Estimates for ideal, clean interfaces

formula & method & W$_{sep}$ [J m-2] \\
\hline
monoclinic ScNbO$_4$(010) grown on HfO$_2$(010) (Pbca) & ML-estimated r2SCAN+rVV10 & 2.95 \\